Within ML-r2SCAN+rVV10, tetragonal Hg<sub>2</sub>GeSe<sub>4</sub>(001) deposited on monoclinic yttrium oxyorthogermanate (110) is found to have an interface dipole Δ of 0.05 eV.